1. LaGeIr9RhO4 [P4/nmm, #129]: ML-hybrid DFT (HSE06) predicted band gap 0.00 eV
2. SnBr4 [P6_3/mcm, #193]: ML-hybrid DFT (HSE06) predicted band gap 2.90 eV
3. Th6PtC4 [Cmcm, #63]: ML-hybrid DFT (HSE06) predicted band gap 0.00 eV
4. K3CaPu2O9 [Cm, #8]: ML-hybrid DFT (HSE06) predicted band gap 2.30 eV
5. Sr6Rh(CN2)2N3 [P21212]: ML-hybrid DFT (HSE06) predicted band gap 1.63 eV
6. Cs3BiCl6 [P2_1/c, #14]: ML-hybrid DFT (HSE06) predicted band gap 4.98 eV
7. Ge5P12Se5 [P21/m]: ML-hybrid DFT (HSE06) predicted band gap 0.91 eV
8. Y4As2Se3 [P6_3/mmc, #194]: ML-hybrid DFT (HSE06) predicted band gap 0.69 eV
9. YCuNiS4 [P2_1/m, #11]: ML-hybrid DFT (HSE06) predicted band gap 0.09 eV
10. BaV2CdO7 [P-6c2]: an ML model of an optimally tuned hybrid with spin-orbit coupling predicted band gap 5.66 eV
11. Ba3CaP2S9 [P2_1/c, #14]: ML-hybrid DFT (HSE06) predicted band gap 3.47 eV
12. Ge4SeS3 [Pnma, #62]: ML-hybrid DFT (HSE06) predicted band gap 1.58 eV
13. Mn15B16TiO56 [R-3m, #166]: ML-hybrid DFT (HSE06) predicted band gap 2.56 eV
14. SrGa4SiSe9 [P2/m, #10]: ML-hybrid DFT (HSE06) predicted band gap 2.45 eV
15. La2Se2S [Cmcm, #63]: ML-GW (G₀W₀@r²SCAN) predicted band gap 1.86 eV
16. Dy4B6O15 [P2_1/c, #14]: ML-hybrid DFT (HSE06) (remark: 4f levels left out) predicted band gap 7.20 eV
17. Tl4La3CeS8 [P2_1, #4]: ML-hybrid DFT (HSE06) predicted band gap 2.64 eV
18. Tl2CdGeS4 [Pc, #7]: an ML model of an optimally tuned hybrid with spin-orbit coupling predicted band gap 2.76 eV
19. PbSn2S3 [Immm, #71]: ML-hybrid DFT (HSE06) predicted band gap 0.20 eV
20. RbScTiS4 [Imma, #74]: ML-hybrid DFT (HSE06) predicted band gap 1.35 eV
21. Ce2NCl2F [Ibam]: ML-hybrid DFT (HSE06) predicted band gap 3.23 eV
22. Li3V5O10 [P1]: ML-DD-RSH-CAM with spin-orbit coupling predicted band gap 2.47 eV
23. SnMgTeS [R3m]: ML-HSE06+D3 predicted band gap 0.83 eV
24. baryte (BaSO4): ML-HSE06+D3 predicted band gap 8.20 eV
25. MgBO2F [Pbca, #61]: ML-hybrid DFT (HSE06) predicted band gap 7.87 eV
26. Hf25Te52 [R-3, #148]: ML-hybrid DFT (HSE06) predicted band gap 0.00 eV
27. Lu5La3O12 [I2_12_12_1, #24]: ML-hybrid DFT (HSE06) predicted band gap 5.13 eV
28. Ba3Ca2Ce4P10 [P-1, #2]: ML-hybrid DFT (HSE06) predicted band gap 0.98 eV
29. Ba12Al7BO24 [C2, #5]: an ML model of an optimally tuned hybrid predicted band gap 6.32 eV
30. YHf2TaO8 [Immm, #71]: ML-PBE0 predicted band gap 5.66 eV
31. Ga5SbAs4 [Pm]: ML-GW (G₀W₀@r²SCAN) predicted band gap 0.94 eV
32. Na3Ag2Cl7 [I4/mmm, #139]: ML-hybrid DFT (HSE06) predicted band gap 0.00 eV